Surrogate-model predictions for materials that may not exist (not first-principles results).

Q: What does ML-RPBE give for the AsSc3Te3 (001) surface (P21/m, monoclinic)?
A: The RPBE ΔE_ads(*H) is 0.68 eV.

Q: What does ML-HSE give for C15H15IN2O4 (P-1, triclinic)?
A: The predicted bandgap energy is 3.32 eV.

Task: estimate the ML-r²SCAN result for HgRh4Sc3 (R-3m, rhombohedral).
Answer: formation energy -0.87 eV/atom

Q: What does ML-r²SCAN give for NaSr2AsI2 (Pmmn)?
A: The formation energy is -1.61 eV/atom.

Task: estimate the ML-RPBE result for the (112) surface of Ti2CuAs3 (P-4m2).
Answer: RPBE ΔE_ads(*H) -0.22 eV

Task: estimate the ML-r²SCAN result for Bi3PtSn (C2/m, monoclinic).
Answer: predicted bandgap energy 0.00 eV

Task: estimate the ML-DD-RSH-CAM result for the point defect Cl_O in O3SiSr (Pm-3m, cubic) (remark: further charges may be stable).
Answer: (0/+) CTL above the VBM 5.87 eV

Q: What does ML-r²SCAN give for SbSiV (P-3, trigonal)?
A: The formation energy is -0.19 eV/atom.

Q: What does ML-r2SCAN+rVV10 with HSE06 band edges give for orthorhombic MgB4 (100) covered by zinc-blende BN (110), fit 2?
A: The valence band offset Ev(film) − Ev(substrate) is -4.02 eV.

Q: What does ML-HSE give for Wadsley–Roth Nb2O7Ti?
A: The predicted bandgap energy is 3.33 eV.

Q: What does ML-HSE give for Rb3SrBiZrTe3 (P21/c)?
A: The predicted bandgap energy is 1.93 eV.

Task: estimate the ML-r2SCAN+rVV10 result for As2La2Na3P23 (Pm, monoclinic).
Answer: average linear thermal expansion coefficient at room temperature 14.0 ×10⁻⁶ K⁻¹

Q: What does ML-DD-r2SCANH with spin-orbit coupling give for Na2Te3Zr (C2/m, monoclinic)?
A: The predicted bandgap energy is 1.31 eV.

Q: What does ML-r²SCAN give for the CeCu2Se4Sr (010) surface (Pmn21, orthorhombic)?
A: The valence band maximum below the vacuum level is 5.13 eV.

Task: estimate the ML-r2SCAN+rVV10 result for a dilute Ga impurity in Bi (R-3m, rhombohedral).
Answer: heat of solution with respect to the pure elemental solute 0.59 eV

Q: What does ML-r²SCAN give for SrY11Mg4AgIr4 (P-6m2)?
A: The shear modulus of elasticity is 20.8 GPa.

Q: What does ML-r2SCAN+rVV10 give for melt-quenched amorphous Al0.48Si0.39Zr0.13OxNy (N/(N+O) = 0.5) (remark: a learned potential made the glass)?
A: The per-atom formation energy is -2.17 eV/atom.

Task: estimate the ML-HSE06+SOC result for the CdS/In0.8125Al0.1875As0.25P0.75 interface, coherently strained to (110)-oriented GaSb (remark: this method failed a lab check).
Answer: valence band offset Ev(first layer) − Ev(second layer) -0.99 eV

Q: What does ML-HSE give for CH8BLiN2O (C2/c, monoclinic)?
A: The ε_inf is 2.29.

Task: estimate the ML-r²SCAN result for the C3Ta2W2 (112) surface (C2/m, monoclinic).
Answer: surface energy per unit area 1.97 J m-2

Task: estimate the ML-r²SCAN result for the Ta host with In solute at T = 500 K.
Answer: free energy change per solute atom on segregation from the bulk to grain boundaries -0.36 eV

Q: What does ML-r²SCAN give for a largely disordered Ag3Ru/HfO2 gate stack (remark: a learned potential made the glass)?
A: The work of adhesion Wad for rigid separation is 0.98 J m-2.

Task: estimate the ML-r2SCAN+rVV10 with HSE06 band edges result for Cu (111)/LaInO3 (100) (orthorhombic perovskite structure).
Answer: Ec − EF at the interface 1.58 eV

Task: estimate the ML-r2SCAN+rVV10 result for the F5RbTe (031) surface (Pnma, orthorhombic).
Answer: valence band maximum below the vacuum level 7.62 eV

Task: estimate the ML-r²SCAN result for the TiNi/3C-SiC (001) interface.
Answer: interface energy per unit area 1.28 J m-2

Task: estimate the ML-r2SCAN+rVV10 result for the neutral point defect V_P in Cr6P4U (P-6m2, hexagonal) (P-rich limit).
Answer: formation enthalpy 3.64 eV

Q: What does ML-r²SCAN give for Ni2PuSi2 (I4/mmm, tetragonal)?
A: The ħω_p is 2.99 eV.

Task: estimate the ML-r²SCAN result for the (31-2) surface of Rb5Tc2PoIrO14 (C2/m).
Answer: valence band maximum below the vacuum level 4.24 eV

Task: estimate the ML-r²SCAN result for a Fe3Re/SiO2 gate stack (remark: a learned potential made the glass).
Answer: work of adhesion Wad for rigid separation 1.43 J m-2

Task: estimate the ML-r²SCAN result for melt-quenched amorphous Ge16Se52Si32 (remark: a learned potential made the glass).
Answer: εs 9.8

Task: estimate the ML-r²SCAN result for ZrRh4Al2Tl (P4/mmm).
Answer: predicted bandgap energy 0.00 eV

Q: What does ML-r²SCAN give for Ag11Cl2F5O2 (R3, rhombohedral)?
A: The static dielectric constant κ is 11.6.